Estimates, from a fitted model

# ML-estimated thermal conductivity [W/(cm K)]; ML-estimated Debye characteristic temperature [K]; ML-estimated highest phonon frequency [cm⁻¹]; ML-estimated shear modulus [GPa]; ML-estimated melting temperature [K]
Ag₂S₂O₇, 0.0117, 237, 1193, 12, 706
FeCu₂SnPtSe₅, 0.0188, 216, 247, 23, 990
Hg(BTe2)2, 0.0204, 176, 647, 18, 880
Al₄CdP₄Se, 0.101, 392, 462, 40, 1954
Dy3BO6, 0.0306, 422, 1102, 70, 2318
Zn₂Si, 0.085, 413, 263, 51, 991
Cd3Ge3Pd6SeS17, 0.0240, 226, 432, 18, 1045
LiY₀.₁₅Lu₀.₈₅F₄, 0.0388, 365, 508, 35, 1130
ZnSiS3, 0.0225, 303, 591, 21, 1073
Fe₃Ge₂, 0.0431, 373, 313, 58, 1248
K₂BeAg₁₀Te₇, 0.00256, 139, 330, 11, 1034
K₃LaO₃, 0.0175, 296, 442, 18, 1337
Y₂SiO₄.₅S₀.₅, 0.0269, 504, 977, 65, 2051
Ba₂InO₃F, 0.0196, 307, 600, 37, 1738
Ge₂Ru, 0.061, 444, 311, 90, 1514
orthorhombic Al₂Ag₅Sb₆ [No. 55], 0.170, 191, 247, 20, 737